compound	space group	system	theory	remark	result
Ru2SnZn	#194	-	ML-r2SCAN	-	compression modulus 175 GPa
Ga2P4SnZn	#121	neutral Zn vacancy defect, Zn-rich conditions	ML-r2SCAN	-	energy of formation 3.56 eV
RhSbSe	#198	Se-site N, Δμ at the growth limit of lowest defect ΔHf	ML-r²SCAN with HSE06 band edges	further charges may be stable	formation energy for EF in the middle of the band gap 3.83 eV
Co3F19Mg2Nb2	#13	-	ML-HSE06	-	estimated electronic band gap 3.15 eV
barium orthostannate (Ba2SnO4)	#4	-	ML-r2SCAN	-	compression modulus 68 GPa
InGaAs (50% In)–AlAs heterointerface (substrate: AlAs0.8125P0.1875(001))	-	-	ML-HSE06 + spin-orbit coupling	this method failed a lab check	CBO (AlAs − In0.5Ga0.5As) 0.42 eV
MoO6W	#31	-	ML-r²SCAN+D4	-	formation energy from the elements -2.20 eV atom⁻¹
Si0.0625Ge0.9375/In0.375Ga0.625P on InP(001)	-	-	ML-HSE06 + spin-orbit coupling	this method failed a lab check	VBO (Si0.0625Ge0.9375 − In0.375Ga0.625P) 0.81 eV